1. amorphous phosphorus tantalum oxide (P0.62Ta0.38O2.5): ML-r²SCAN+rVV10 (remark: a learned potential made the glass) E 67 GPa
2. a-TaSiOx (Ta:Si = 70:30): ML-r²SCAN+rVV10 (remark: a learned potential made the glass) E 81 GPa
3. amorphous hafnium silicon boron oxide (Si/(Hf+Si+B) = 0.1, B/(Hf+Si+B) = 0.08): ML-r²SCAN+rVV10 (remark: a learned potential made the glass) E 135 GPa
4. amorphous Fe41P43Nb16: ML-r2SCAN meta-GGA (remark: a learned potential made the glass; the modulus is about 15% above a fully relaxed glass's) E 154 GPa
5. a-Mo–Si–H (19 at.% Mo, 49 at.% Si and 32 at.% H, 2.152 g/cm3): ML-r²SCAN+rVV10 (remark: a learned potential made the glass) E 105 GPa
6. amorphous Ti46Zn42Si12 oxide: ML-r²SCAN+rVV10 (remark: a learned potential made the glass) E 103 GPa
7. a-InAlSnOx (In:Al:Sn = 69:17:14): ML-r²SCAN+rVV10 (remark: a learned potential made the glass) E 115 GPa
8. amorphous Si68N32 at 2.362 g/cm³: ML-r²SCAN+rVV10 (remark: a learned potential made the glass) E 140 GPa
9. a-SiMgOx (Si:Mg = 67:33): ML-r²SCAN+rVV10 (remark: a learned potential made the glass) E 80 GPa
10. amorphous Al72P28 oxide: ML-r²SCAN+rVV10 (remark: a learned potential made the glass) E 108 GPa
11. amorphous Co–Ga–Zr–Hf alloy (69 at.% Co, 13 at.% Ga, 11 at.% Zr and 7 at.% Hf): ML-r2SCAN meta-GGA (remark: a learned potential made the glass; the modulus is about 15% above a fully relaxed glass's) E 132 GPa
12. amorphous Si61Fe30B9 oxynitride with 33% N: ML-r²SCAN+rVV10 (remark: a learned potential made the glass) E 107 GPa